Q: What does ML-r2SCAN with HSE06 band edges give for substitutional aluminum on the magnesium site (Al_{Mg}) in MgSrSbF in No. 129 (in the growth limit that most favours this defect) (remark: further charges may be stable)?
A: The defect formation energy of the 0 charge state for EF at the valence band edge is 0.77 eV.